Predictions of a model fitted to DFT for possibly hypothetical materials:

When an Al0.5Ga0.5P/In0.1875Al0.8125P heterostructure, (110) orientation, at the in-plane lattice constant of GaP is calculated with ML-HSE06+SOC (remark: this method failed a lab check), the Ec(In0.1875Al0.8125P) - Ec(Al0.5Ga0.5P) is -0.30 eV. When a germanium/aluminum phosphide heterostructure, (001) orientation, at the in-plane lattice constant of GaAs is calculated with ML-HSE06+SOC (remark: this method failed a lab check), the Ec(AlP) - Ec(Ge) is -0.44 eV. We ran ML-HSE06+SOC on an Al0.875Ga0.125N/In0.0625Al0.9375N heterostructure, (10−10) orientation, at the in-plane lattice constant of In0.25Al0.125Ga0.625N (remark: this method failed a lab check) and found that its Ec(In0.0625Al0.9375N) - Ec(Al0.875Ga0.125N) is -0.07 eV. We ran ML-HSE06+SOC on an InAs0.5625P0.4375/InAs0.125P0.875 heterostructure, (001) orientation, at the in-plane lattice constant of InAs (remark: this method failed a lab check) and found that its Ec(InAs0.125P0.875) - Ec(InAs0.5625P0.4375) is 0.20 eV. When a Si0.375Ge0.625/GaAs0.5Sb0.5 heterostructure, (001) orientation, at the in-plane lattice constant of Ge is calculated with ML-HSE06+SOC (remark: this method failed a lab check), the Ec(GaAs0.5Sb0.5) - Ec(Si0.375Ge0.625) is 0.29 eV. We ran ML-HSE06+SOC on a cadmium sulfide/Zn0.4375Cd0.1875Mg0.375Se heterostructure, (001) orientation, at the in-plane lattice constant of Zn0.625Cd0.375Se (remark: this method failed a lab check) and found that its Ec(Zn0.4375Cd0.1875Mg0.375Se) - Ec(CdS) is 0.67 eV. When GaSb/MgS on GaAs(001) is calculated with ML-HSE06+SOC (remark: this method failed a lab check), the Ec(MgS) - Ec(GaSb) is 0.38 eV. We ran ML-HSE06+SOC on an In0.75Al0.25As0.1875P0.8125/Zn0.6875Mg0.3125Se heterostructure, (110) orientation, at the in-plane lattice constant of Ge (remark: this method failed a lab check) and found that its Ec(Zn0.6875Mg0.3125Se) - Ec(In0.75Al0.25As0.1875P0.8125) is 0.07 eV. When an In0.375Al0.375Ga0.25As0.8125P0.1875/In0.25Al0.75As0.4375Sb0.5625 heterostructure, (001) orientation, at the in-plane lattice constant of InP is calculated with ML-HSE06+SOC (remark: this method failed a lab check), the Ec(In0.25Al0.75As0.4375Sb0.5625) - Ec(In0.375Al0.375Ga0.25As0.8125P0.1875) is 0.50 eV. When an Al0.5Ga0.5Sb/In0.375Ga0.625As0.375Sb0.625 heterostructure, (001) orientation, at the in-plane lattice constant of InP is calculated with ML-HSE06+SOC (remark: this method failed a lab check), the Ec(In0.375Ga0.625As0.375Sb0.625) - Ec(Al0.5Ga0.5Sb) is -0.51 eV. We ran ML-HSE06+SOC on an In0.375Ga0.625P0.375Sb0.625/In0.625Al0.375As heterostructure, (110) orientation, at the in-plane lattice constant of Ge (remark: this method failed a lab check) and found that its Ec(In0.625Al0.375As) - Ec(In0.375Ga0.625P0.375Sb0.625) is 0.02 eV. When a cadmium sulfide/Hg0.25Zn0.625Cd0.125S0.5Te0.5 heterostructure, (001) orientation, at the in-plane lattice constant of InP is calculated with ML-HSE06+SOC (remark: this method failed a lab check), the Ec(Hg0.25Zn0.625Cd0.125S0.5Te0.5) - Ec(CdS) is 0.28 eV. We ran ML-HSE06+SOC on ZnO/In0.25Al0.75N on GaN(10−10) (remark: this method failed a lab check) and found that its Ec(In0.25Al0.75N) - Ec(ZnO) is 0.42 eV. When a Si0.1875Ge0.75Sn0.0625/Si0.9375Ge0.0625 heterostructure, (001) orientation, at the in-plane lattice constant of Si0.75Ge0.25 is calculated with ML-HSE06+SOC (remark: this method failed a lab check), the Ec(Si0.9375Ge0.0625) - Ec(Si0.1875Ge0.75Sn0.0625) is -0.36 eV. When an Al0.375Ga0.625As0.8125P0.1875/magnesium sulfide heterostructure, (001) orientation, at the in-plane lattice constant of Al0.375Ga0.625As is calculated with ML-HSE06+SOC (remark: this method failed a lab check), the Ec(MgS) - Ec(Al0.375Ga0.625As0.8125P0.1875) is 0.11 eV. We ran ML-HSE06+SOC on InAs0.5P0.5/In0.4375Ga0.5625As0.125P0.875 on GaAs(001) (remark: this method failed a lab check) and found that its Ec(In0.4375Ga0.5625As0.125P0.875) - Ec(InAs0.5P0.5) is 0.51 eV.